Estimated by a model fitted to DFT

We ran estimated r2SCAN+rVV10 on P4/mbm YB4(001) on P-421c Pd4S(001) and found that its W_sep is 4.33 J m⁻². We ran estimated r2SCAN+rVV10 on a film of titanium aluminide (101) on molybdenum disilicide-type molybdenum disilicide (110) (remark: this method has passed no lab check, and failed one on pairs that react) and found that its W_sep is 3.54 J m⁻². We ran estimated r2SCAN+rVV10 on P4/nmm SmSF(001) with a P6/mmm SrPd5(0001) overlayer (remark: this method failed a lab check: work of separation) and found that its W_sep is 1.66 J m⁻². When P2/c gadolinium tantalate (001) with a Pnma gadolinium aluminate (001) overlayer is calculated with estimated r2SCAN+rVV10, the W_sep is 1.83 J m⁻².